Approximate values from a learned model for known or invented materials (not first-principles results):

MoC (P-6m2), C migration by the vacancy mechanism, path: the easiest; ML-r2SCAN on a learned potential's paths; Em: 3.31 eV
ThSi₃N (#164), silicon diffusing interstitially, ion charge: 2, path: the easiest; ML-r2SCAN on a learned potential's paths; Em: 0.60 eV
KSmO2 (R-3m), K migration by the interstitial mechanism, charge: 2, path: the easiest; ML-HSE06 on a learned potential's paths; Em: 0.28 eV
ScIn₃Se₆ (#146), migration of the indium vacancy, ion charge: 3, path: the easiest; ML-HSE06 on a learned potential's paths; Em: 0.99 eV
Mg4GeSi (R-3m), Ge migration by the vacancy mechanism, path: the easiest; ML-r2SCAN on a learned potential's paths; Em: 1.98 eV
Cr₂K₆Ga (#69), migration of the potassium vacancy, path: the easiest; ML-r2SCAN on a learned potential's paths; Em: 0.20 eV
Rb3MgMn2F9 (P-3m1), F migration by the interstitial mechanism, charge: -1, path: the easiest; ML-r2SCAN+U on a learned potential's paths; Em: 0.23 eV
Mg₂CuO₃ (#71), migration of the magnesium vacancy, ion charge: 2, path: the easiest; ML-r2SCAN on a learned potential's paths; Em: 1.28 eV
NiTiSnS₃ (#11), migration of the sulfur vacancy, ion charge: -2, path: the easiest; ML-r2SCAN on a learned potential's paths; Em: 0.95 eV
Zr5Ge3 (P63/mcm), Zr migration by the vacancy mechanism, path: the easiest; ML-r2SCAN on a learned potential's paths; Em: 1.72 eV
NpO₂Br₂ (#139), neptunium diffusing interstitially, ion charge: 3, path: the easiest; ML-HSE06 on a learned potential's paths; Em: 1.34 eV
BaV₂O₆ (#55), barium diffusing interstitially, ion charge: 2, path: the easiest; ML-HSE06 on a learned potential's paths; Em: 1.74 eV